Estimates from a network trained on simulations for materials that may not exist:

We ran ML-r²SCAN on MgSnP2 (P1) (temperature: 300) and found that its mean κ_lat at room temperature with no phonon–isotope scattering (r2SCAN phonon BTE) is 16.0 W/m·K. When tetragonal Sr2HgS3 (I4/mmm, no. 139) (temp. 300 K) is calculated with ML-r²SCAN+rVV10, the kL (no isotope scattering) is 1.91 W/m·K. When orthorhombic lead(II) oxide (PbO) (Pbcm, no. 57) (temp. 300 K) is calculated with ML-r²SCAN+rVV10, the kL (no isotope scattering) is 3.7 W/m·K. We ran ML-r²SCAN on orthorhombic MgZn2Te3 (Imm2, no. 44) (temperature: 300) and found that its mean κ_lat at room temperature with no phonon–isotope scattering (r2SCAN phonon BTE) is 13.7 W/m·K. When rhombohedral HfV(BO3)2 (R-3, no. 148) (temp. 300 K) is calculated with ML-r²SCAN+U, the kL (no isotope scattering) is 13.1 W/m·K. We ran ML-r²SCAN on BaSr4U3O14 (Cmce) and found that its mean κ_lat at room temperature with no phonon–isotope scattering (r2SCAN phonon BTE) is 1.78 W/m·K. When orthorhombic Th4Sc9Al3Te2N16 (Imm2, no. 44) is calculated with ML-r²SCAN+rVV10, the mean κ_lat at room temperature with no phonon–isotope scattering (r2SCAN phonon BTE) is 6.6 W/m·K. We ran ML-r²SCAN on cubic SrAc2O4 (Fd-3m, no. 227) (temp. 300 K) and found that its kL (no isotope scattering) is 8.0 W/m·K. When triclinic K2CuPt2O6 (P-1, no. 2) (temp. 300 K) is calculated with ML-r²SCAN+U, the kL (no isotope scattering) is 8.6 W/m·K. We ran ML-r²SCAN on tetragonal Mg29Te7Se21S (I4/mmm, no. 139) and found that its mean κ_lat at room temperature with no phonon–isotope scattering (r2SCAN phonon BTE) is 3.5 W/m·K. When RuGe2 (Cmce) (at 300 K) is calculated with ML-r²SCAN, the kL (no isotope scattering) is 8.2 W/m·K. We ran ML-r²SCAN+rVV10 on monoclinic Rb3CdTe2Au3Se3 (Pm, no. 6) (temp. 300 K) and found that its kL (no isotope scattering) is 0.39 W/m·K. We ran ML-r²SCAN on BaGaGeH (P3m1) (at 300 K) and found that its kL (no isotope scattering) is 7.9 W/m·K. When cubic Ba2ZnUO6 (Fm-3m, no. 225) (temp. 300 K) is calculated with ML-r²SCAN+U, the kL (no isotope scattering) is 3.13 W/m·K. We ran ML-r²SCAN on monoclinic KCa2W2ReO12 (C2/c, no. 15) and found that its mean κ_lat at room temperature with no phonon–isotope scattering (r2SCAN phonon BTE) is 1.28 W/m·K. When HgCd2Te2S (Cmc21) (at 300 K) is calculated with ML-r²SCAN+rVV10, the kL (no isotope scattering) is 0.76 W/m·K. When tetragonal CsRb2HgH5 (I4/mcm, no. 140) is calculated with ML-r²SCAN, the mean κ_lat at room temperature with no phonon–isotope scattering (r2SCAN phonon BTE) is 0.89 W/m·K. We ran ML-r²SCAN on tetragonal LiLaPt2O4 (P4_2/mmc, no. 131) (temp. 300 K) and found that its kL (no isotope scattering) is 9.2 W/m·K. We ran ML-r²SCAN+rVV10 on orthorhombic Ba3BiP (Pnma, no. 62) and found that its mean κ_lat at room temperature with no phonon–isotope scattering (r2SCAN phonon BTE) is 0.63 W/m·K. We ran ML-r²SCAN on orthorhombic Yb2V2Cu2SnO12 (F222, no. 22) (temp. 300 K) and found that its kL (no isotope scattering) is 2.60 W/m·K. When orthorhombic CaZn2Cl2F4 (P2_12_12_1, no. 19) is calculated with ML-r²SCAN, the mean κ_lat at room temperature with no phonon–isotope scattering (r2SCAN phonon BTE) is 1.32 W/m·K. When triclinic AlCdGeAs3 (P-1, no. 2) (temperature: 300) is calculated with ML-r²SCAN+rVV10, the mean κ_lat at room temperature with no phonon–isotope scattering (r2SCAN phonon BTE) is 8.4 W/m·K. We ran ML-r²SCAN on NaCu2VSe4 (P-42m) (at 300 K) and found that its kL (no isotope scattering) is 1.97 W/m·K. We ran ML-r²SCAN on KNa3Al4S6 (C2/m) (temperature: 300) and found that its mean κ_lat at room temperature with no phonon–isotope scattering (r2SCAN phonon BTE) is 1.84 W/m·K. When Sc2TiSnO6 (P-1) (at 300 K) is calculated with ML-r²SCAN, the kL (no isotope scattering) is 3.4 W/m·K. We ran ML-r²SCAN+rVV10 on rhombohedral Ag2TeCl6 (R-3, no. 148) (temp. 300 K) and found that its kL (no isotope scattering) is 0.55 W/m·K. We ran ML-r²SCAN+rVV10 on triclinic RbCuW6Se8S8 (P-1, no. 2) (temp. 300 K) and found that its kL (no isotope scattering) is 3.11 W/m·K. When cubic LiBaZnInF6 (F-43m, no. 216) (temp. 300 K) is calculated with ML-r²SCAN, the kL (no isotope scattering) is 1.04 W/m·K. We ran ML-r²SCAN on Sr16Al24O48TeSe3 (F-43m) (at 300 K) and found that its kL (no isotope scattering) is 1.80 W/m·K. We ran ML-r²SCAN+rVV10 on orthorhombic K4ZrZn5S9 (Ibam, no. 72) (temperature: 300) and found that its mean κ_lat at room temperature with no phonon–isotope scattering (r2SCAN phonon BTE) is 0.82 W/m·K. When Na4Li2PuAmCr2O14 (P21/c) (at 300 K) is calculated with ML-r²SCAN, the kL (no isotope scattering) is 1.13 W/m·K. We ran ML-r²SCAN on tetragonal AgMg2GaS4 (I-42m, no. 121) (temp. 300 K) and found that its kL (no isotope scattering) is 3.4 W/m·K.